# Estimates from a network trained on simulations for possibly hypothetical materials (not simulated directly)

Compound & Symmetry & Theory & Remark & r2SCAN band gap with spin-orbit coupling [eV] \\
\hline
Sr2Ga2Te2O3 & P-3m1 & ML-r²SCAN + SOC & - & 1.35 \\
Ca3BAs2H3 & P21/m & ML-r²SCAN + SOC & - & 1.30 \\
Cs4AgBr3 & Cmmm & ML-r²SCAN + SOC & - & 2.41 \\
CsSc(SeO3)2 & Pnma & ML-r²SCAN + SOC & - & 4.51 \\
BiP5O14 & P21/c & ML-r²SCAN + SOC & - & 4.65 \\
CsKCdBr4 & P21/m & ML-r²SCAN + SOC & - & 3.73 \\
HgSr2Ge3O9 & P-1 & ML-r²SCAN + SOC & - & 2.59 \\
Rb2AcBiSe4 & P2/m & ML-r²SCAN + SOC & - & 1.58 \\
Cr8H6I4 & P-1 & ML-r²SCAN + SOC & - & 0.48 \\
BaCaMgZn3Cl12 & Immm & ML-r²SCAN + SOC & - & 4.74 \\
CaHfBe8CdSnO14 & P21/m & ML-r²SCAN + SOC & - & 4.06 \\
I2SBr6 & Fm-3m & ML-r²SCAN + SOC & - & 1.17 \\
K3GeBS5 & P-1 & ML-r²SCAN + SOC & - & 2.95 \\
Rb5NaBi2 & P-6m2 & ML-r²SCAN + SOC & - & 0.01 \\
C7H12BrNO6 & P-1 & ML-r²SCAN + SOC & - & 3.18 \\
K2CdSiS4 & I-42m & ML-r²SCAN + SOC & - & 3.18 \\
ordered CsBr0.2Cl0.8 & R-3m & ML-r²SCAN + SOC & - & 4.97 \\
Rb2ZrSe2S & C2/c & ML-r²SCAN + SOC & - & 1.90 \\
FrKMgH4 & Cmcm & ML-r²SCAN + SOC & - & 3.38 \\
IrTe6Cl3 & R-3c & ML-r²SCAN + SOC & - & 1.22 \\
Tl2TbSbTe4 & P2/m & ML-r²SCAN + SOC & 4f levels left out & 0.18 \\
MnGeRu3O7 & P312 & ML-r²SCAN + SOC & - & 0.34 \\
SrCoSnF6 & P312 & ML-r²SCAN + SOC & - & 2.63 \\
Ge3As2Te6 & Cm & ML-r²SCAN + SOC & - & 0.08 \\